At the ML-r²SCAN+rVV10 level, rocksaline MgMoN2(10-12) on tetragonal Cu2HgSiTe4(110), lattice match 3 (remark: this method failed a lab check) shows a work of interfacial separation of 1.21 J/m^2.

At the ML-r²SCAN+rVV10 level, cubic Ba2MgWO6(110) on cubic InP(110) (remark: this method failed a lab check) shows a work of interfacial separation of 0.77 J/m^2.

At the ML-r²SCAN+rVV10 level, P63/mmc Ti2AlC(0001) on Pm-3m K3AuO(110) (remark: this method failed a lab check) shows a work of interfacial separation of 0.85 J/m^2.

According to ML-r²SCAN+rVV10, cubic SiGe(110) on cubic RbHgF3(110) (remark: this method failed a lab check) has a work of interfacial separation of 2.32 J/m^2.

At the ML-r²SCAN+rVV10 level, CsCl-type SmRh(110) on tetragonal SnO2(100) (remark: this method failed a lab check) shows a work of interfacial separation of 3.06 J/m^2.

At the ML-r²SCAN+rVV10 level, orthorhombic KAs(001) on cubic LaNi2(110) (remark: this method failed a lab check) shows a work of interfacial separation of 1.14 J/m^2.

At the ML-r²SCAN+rVV10 level, rhombohedral RbHoS2(10-14) on orthorhombic RuP2(101) (remark: this method failed a lab check) shows a work of interfacial separation of 0.95 J/m^2.

At the ML-r²SCAN+rVV10 level, tetragonal Y2BiO2(103) on hexagonal Zr5Al3C(0001) (remark: this method failed a lab check) shows a work of interfacial separation of 1.92 J/m^2.